Machine-learning estimates, not calculations

When cubic NiAl (110) deposited on cubic KMgF₃ (100) is calculated with estimated r2SCAN+rVV10 (remark: this method failed a lab check: work of separation), the work of separation is 0.56 J/m². We ran estimated r2SCAN+rVV10 on orthorhombic HfSi (210) deposited on orthorhombic SrCO₃ (101) (remark: this method failed a lab check: work of separation) and found that its work of separation is 0.95 J/m². When tetragonal YSi₂ (001) deposited on anti-ThCr2Si2-type Gd₂BiO₂ (001) is calculated with estimated r2SCAN+rVV10, the work of separation is 2.34 J/m². We ran estimated r2SCAN+rVV10 on α-Li₂O (111) deposited on orthorhombic CoAsS (100) and found that its work of separation is 0.42 J/m². When tetragonal Fe₂B (101) deposited on cubic Si (110) is calculated with estimated r2SCAN+rVV10 (remark: this method failed a lab check: work of separation), the work of separation is 3.37 J/m². We ran estimated r2SCAN+rVV10 on R-3 CaSnO3(01-12) on F-43m ZnSe(110) and found that its work of separation is 0.93 J/m². When a Sn (100)/C49-type TiSi₂ (111) stack is calculated with estimated r2SCAN+rVV10 (remark: this method has passed no lab check, and failed one on pairs that react), the work of separation is 1.23 J/m². We ran estimated r2SCAN+rVV10 on face-centered cubic Al (110) deposited on hexagonal Hf₅Si₃ (101̄0) and found that its work of separation is 3.46 J/m². We ran estimated r2SCAN+rVV10 on cubic C (111) deposited on spinel ZnRh₂O₄ (110) and found that its work of separation is 1.34 J/m². When fcc Cu (110) deposited on cubic AgCl (110) is calculated with estimated r2SCAN+rVV10 (remark: this method failed a lab check: work of separation), the work of separation is 1.74 J/m². When P-6m2 NbN(10-10) on Pm-3m YAg(110) is calculated with estimated r2SCAN+rVV10, the work of separation is 2.63 J/m². When tetragonal ZnF₂ (110) deposited on cubic Mg₂Ge (110) is calculated with estimated r2SCAN+rVV10, the work of separation is 1.54 J/m².